Surrogate-model predictions

Compound & Space group & System & Theory & Migration barrier [eV] \\
\hline
zirconia & P21/c, #14 & migration of the Fe_{Zr}–V_{Zr} pair, monoclinic, -4 charge state & ML-estimated r2SCAN meta-GGA & 2.49 \\